Surrogate-model predictions

{"formula": "polar orthorhombic HfO2", "sg": "Pca21", "case": "B_Hf-O_Hf pair", "xc": "ML-HSE06", "binding energy with pair and constituents neutral [eV]": 1.59}
{"formula": "β-Si3N4", "case": "Na on the Si sublattice directly beside a vacant Si site", "xc": "estimated HSE06", "association energy for Na_Si(-1) + v_Si(-2) → Na_Si–v_Si(-3) [eV]": 1.22}
{"formula": "Si2N2O", "sg": "Cmc2_1", "case": "Al substituting for Si complexed with a vanadium interstitial", "xc": "ML-predicted HSE06", "remark": "shallow levels aren't counted", "(+1/0) charge transition level above the VBM [eV]": 3.21}
{"formula": "In2O3", "sg": "Ia-3", "case": "+4 state of mobile interstitial Se, bixbyite", "xc": "ML-r2SCAN", "activation energy for migration [eV]": 1.58}
{"formula": "wurtzite ZnO", "case": "interstitial Zn beside an Al atom occupying a Zn site", "xc": "ML-estimated HSE06", "complex binding energy, Al_Zn(+1) + Zn_i(+2) → Al_Zn–Zn_i(+3) [eV]": -1.08}
{"formula": "HfZrO4", "sg": "Pc", "case": "La_Zr-V_Hf complex, an ordered alloy", "xc": "ML-HSE06", "remark": "shallow levels aren't counted", "energy of the 0/-1 transition above the valence band top [eV]": 1.08}
{"formula": "β-Ga2O3", "case": "As_O–V_O pair carrying total charge -1", "xc": "surrogate r2SCAN", "migration energy [eV]": 3.71}
{"formula": "SiGe, ordered as zinc blende (the real alloy is random)", "case": "Bi on Ge's site next to C on Si's site", "xc": "ML-HSE06", "remark": "shallow levels aren't counted", "energy of the +1/0 transition below the conduction band bottom [eV]": 0.25}
{"formula": "corundum (Al2O3)", "case": "Zn on Al's site next to interstitial F", "xc": "ML-predicted HSE06", "neutral-state association energy [eV]": 0.74}
{"formula": "GeO2", "sg": "P42/mnm", "case": "Mn(i)(+2), rutile", "xc": "estimated r2SCAN", "rate-limiting migration barrier [eV]": 0.48}
{"formula": "bixbyite Y2O3", "case": "1NN complex of one Ta atom in place of a host Y atom with Zn substituting for Y", "xc": "ML-predicted HSE06", "complex binding energy, Ta_Y(0) + Zn_Y(-3) → Ta_Y–Zn_Y(-3) [eV]": 0.63}
{"formula": "monoclinic ZrO2", "case": "Si_Zr-W_Zr complex", "xc": "ML-predicted HSE06", "neutral binding energy [eV]": 0.13}
{"formula": "germanium", "case": "0 state of Co atom at an interstitial site", "xc": "ML-estimated r2SCAN", "rate-limiting migration barrier [eV]": 0.14}
{"formula": "zinc-blende ZnSe", "case": "Sc atom occupying a Zn site beside S in place of one Se atom", "xc": "ML-predicted HSE06", "binding energy, neutral complex from neutral partners [eV]": 0.11}
{"formula": "2H-MoS2", "case": "complex of a Re_Mo substitution and a Li atom at an interstitial site", "xc": "surrogate HSE06", "binding energy (positive if they attract) (Re_Mo(+1) + Li_i(+1) → Re_Mo–Li_i(+2)) [eV]": -0.55}
{"formula": "alpha-quartz SiO2", "case": "nearest-neighbor pair of a nitrogen atom at an interstitial site and tin substituting for silicon", "xc": "ML-predicted HSE06", "remark": "shallow levels aren't counted", "transition level for 0/-1 relative to the VBM [eV]": 3.64}
{"formula": "silicon", "case": "Ru atom at an interstitial site carrying total charge +1", "xc": "ML-r2SCAN", "energy barrier for diffusion (excluding formation) [eV]": 0.97}
{"formula": "CaF2", "sg": "Fm-3m", "case": "Si_i, q = +2, fluorite-type", "xc": "ML-r2SCAN", "migration barrier [eV]": 1.44}
{"formula": "bromellite (BeO)", "case": "nearest-neighbor pair of a Li interstitial and interstitial H", "xc": "estimated HSE06", "energy released by the reaction H_i(+1) + Li_i(+1) → H_i–Li_i(+2) [eV]": -0.64}
{"formula": "h-BN", "sg": "P63/mmc", "case": "In on B's site next to S on N's site", "xc": "ML-estimated HSE06", "remark": "shallow levels aren't counted", "CBM-referenced depth of ε(+1/0) [eV]": 2.07}
{"formula": "C", "sg": "Fd-3m", "case": "V_C defect adjacent to a single Li interstitial", "xc": "estimated HSE06", "binding energy (positive if they attract) (between neutral defects) [eV]": 7.14}
{"formula": "4H-SiC", "case": "Re substituting C and migrating via a C vacancy in the -2 charge state", "xc": "ML-r2SCAN", "migration enthalpy [eV]": 3.73}
{"formula": "hexagonal La2O3", "sg": "P-3m1", "case": "Na_La-Zr_La pair", "xc": "surrogate HSE06", "remark": "shallow levels aren't counted", "ε(-1/-2) referenced to the valence band edge [eV]": 4.96}
{"formula": "zinc-blende GaAs", "case": "As substituting for Ga paired with a P_As substitution", "xc": "ML-predicted HSE06", "remark": "shallow levels aren't counted", "+2/+1 level, VBM-referenced [eV]": 0.25}